These calculated values have been blurred a little, so none is exact

wurtzite AlN, Zn dopant on an Al site neighboring a Zn dopant on an Al site (Zn<sub>Al</sub>–Zn<sub>Al</sub>) by approximate HSE06 hybrid DFT -> transition level above valence band (0/-1) 0.31 eV
alpha-quartz SiO2 in P3221, F on O's site next to Mg on Si's site by approximate HSE06 hybrid DFT (remark: the host may rearrange around F_O–Mg_Si(+2); the host may rearrange around F_O–Mg_Si(+1)) -> transition level above valence band (+2/+1) 0.79 eV